A fitted model's guesses for possibly hypothetical materials (not calculations)

[ML-r2SCAN+rVV10] tetragonal BeCdTe2 in P-4m2, #115: mean electron mass = 0.34 electron masses
[ML-r²SCAN] Ra2La2GdSb3O13 in C2/m: mean electron mass = 0.61 electron masses